Rough figures, taken from calculations and perturbed at random.

The value we adopt for the approximate hybrid DFT (HSE06) ΔE_seg (In0.5Ga0.5As bulk → interface) of Mn substituting for Ga or In at the In0.5Ga0.5As/InP(001) interface (sheet concentration of 1.43×10¹⁴ atoms/cm²) is -0.02 eV.
Density functional theory with approximate hybrid DFT (HSE06) puts the E_seg (from bulk Si) for O as an interstitial at the interface of Si on Si0.75Ge0.25(001) (1.66×10¹⁴ per cm²) (remark: the alloy is an ordered stand-in; a nearly equal site gives another shift) at 0.0 eV.
For the ΔE_seg (Si0.75Ge0.25 bulk → interface) of gallium occupying Ge or Si lattice sites at the interface of Si0.75Ge0.25 on (110)-oriented silicon (sheet concentration of 1.19×10¹⁴ atoms/cm²) (remark: the alloy is an ordered stand-in), approximate hybrid DFT (HSE06) yields -0.02 eV.
Estimated ΔE_seg (Si0.75Ge0.25 bulk → interface) for arsenic occupying Ge or Si lattice sites at the interface of Si0.75Ge0.25 on (001)-oriented silicon (sheet concentration of 1.69×10¹⁴ atoms/cm²) (remark: the alloy is an ordered stand-in) (approximate hybrid DFT (HSE06)): 0.02 eV.
For P incorporated on Ge or Si sites at the boundary between the Ge layer and the underlying Si(110) (sheet concentration of 1.59×10¹⁴ atoms/cm²), approximate DFT (r2SCAN) gives the E_seg (from bulk Si) as about 0.03 eV.
